None of the values below was calculated or measured; each is a machine-learned estimate of what the named method would yield. Some random noise has been added.

Property: work of separation after relaxation; system: a film of Cr(110) on FeB-structured TiB(210) with a sheet density of 5.1e14 Cl atoms per cm² at the interface (remark: this method has passed no lab check, and failed one on pairs that react); estimated r²SCAN+rVV10 value: 1.0 J/m^2.
The segregation energy per dopant atom obtained with estimated r2SCAN meta-GGA for one H atom in an interstitial position at an interface site in the Zr5Ge3/Si(111) stack (remark: an idealized interface) is about -1.4 eV.
The estimated HSE06 hybrid DFT functional places the pair binding energy (neutral defects, positive if bound) for substitutional Al on the Si site adjacent to Al in an interstitial position in zinc blende Si$_{0.5}$Ge$_{0.5}$ (ordered alloy phase) at 1.88 eV.
With estimated HSE06 hybrid DFT, the E_bind (neutral defects, energy cost of separating the pair) for interstitial Cl next to interstitial Ta in hexagonal La2O3 (P-3m1) is 4.27 eV.
Density functional theory with estimated HSE06 hybrid DFT puts the E_bind (isolated defects minus complex) for neutral pair from neutral constituents for V_O–B_i in rutile tin dioxide (#136) at -0.5 eV.
With exchange and correlation described by estimated HSE06 hybrid DFT, the interstitial binding energy (relative to the existing neutral cluster and a distant neutral interstitial, positive if bound) for a dopant-vacancy complex of composition S4V in Ge after capturing a single Zr interstitial is 2.3 eV.
With estimated HSE06 hybrid DFT, the binding energy E_b for neutral defects (positive if bound) for the Sc-H pair (Sc_i–H_Ge) in zinc-blende SiGe (F-43m, modeled as an ordered alloy) is about 2.82 eV.
In estimated r2SCAN meta-GGA, the segregation energy per atom (most stable interface position minus a position inside the semiconductor) associated with an extra Cl atom between lattice sites placed at the Sc0.6La0.4O1.5-on-Si(001) interface (remark: an idealized interface; a learned potential made the glass) is -4.0 eV.
Property: interfacial dopant segregation energy; system: a substitutional Sn atom at the interface of CoSi (FeSi type) on Si(111) (remark: an idealized interface); estimated r2SCAN meta-GGA value: about 0.1 eV.
The estimated r2SCAN meta-GGA relaxed separation work for rhombohedral MoB2-structured MoB2(10-14) coated with Cu(111), with Cr at 0.17 monolayer coverage at the boundary (remark: not checked against measurements) is 2.7 J/m^2.
The predicted relaxed adhesion energy (work per area to split the interface, minimized over which surface keeps the impurity) for a film of Cu(111) on MnP-structured NiSi(011) with C at 12.1 atoms per nm² at the interface (remark: not checked against measurements), using estimated r2SCAN meta-GGA, is about 1.69 J/m^2.
